YAu3S3 (C2/c) / ML-r²SCAN+rVV10 / predicted E_g 1.37 eV
NbVO4 (C2/m), (010) facet, from the bulk band edges / ML-r²SCAN+U / ionisation energy 5.13 eV
Sc4GaN2S (P-6m2), nitrogen interstitial migration, path: the easiest / ML-r²SCAN on a learned potential's paths / migration energy 1.51 eV
La5Si3/AlN(10-10) interface / ML-r²SCAN / areal energy density of the interface 1.39 J/m2
rhombohedral samarium oxyfluoride / ML-r²SCAN (remark: without LO-TO splitting) / highest-frequency Γ mode without LO–TO splitting 483 cm-1
Fe68Si14Zr18 amorphous alloy / ML-r²SCAN (remark: a learned potential made the glass; the modulus is about 15% above a fully relaxed glass's) / Young's modulus 133 GPa
Na2CuScF7 (Pnma) / ML-r²SCAN and HSE06 / high-frequency dielectric constant 2.11
Nb4Bi3W2O21 (P-1) / ML-r²SCAN+rVV10 / ΔH_f -2.36 eV per atom
Ga9Si6N10 (Pnma) / ML-GGA-PBEsol / ρ(300 K) 30.3 μΩ cm
Cu2WTe2Se2 (Fmm2), neutral copper-site vacancy (VCu), Cu-rich conditions / ML-r²SCAN / formation energy E_f 0.88 eV
Rb2MgSiS4 (Fddd) / ML-r²SCAN and r²SCAN+rVV10 / static ε_r 6.7
Mg6Mn4P3Pd25 (P63/mmc) / ML-r²SCAN / ΔH_f -0.55 eV per atom
K4Ti9O20 (C2) / ML-HSE / predicted E_g 4.47 eV
oxygen in hexagonal close-packed cobalt at 500 K / ML-r²SCAN / intergranular segregation free energy -0.91 eV
Y4P3 (R-3m) / ML-r²SCAN / predicted E_g 0.00 eV
TcZr on top of a-HfO2 / ML-r²SCAN (remark: a learned potential made the glass; this method failed a lab check) / EWF 3.64 eV